Estimates for ideal, clean interfaces

Pnma FeB(001) on P4/nmm CaHI(001) was studied in ML-estimated r2SCAN+rVV10 (remark: this method failed a lab check: work of separation), where its interface separation energy equals 0.1 J/m^2. a L12 NbRh3(111)/orthorhombic PtF4(100) stack was studied in ML-estimated r2SCAN+rVV10 (remark: this method failed a lab check: work of separation), where its interface separation energy equals 2.49 J/m^2. Within ML-estimated r2SCAN+rVV10, Pm-3m TbZn(110) on P3121 GaPO4(10-10) (remark: this method failed a lab check: work of separation) is found to have an interface separation energy of 1.73 J/m^2. a hexagonal Sc5Si3(0001)/tetragonal FeNi(001) stack was studied in ML-estimated r2SCAN+rVV10, where its interface separation energy equals 3.64 J/m^2.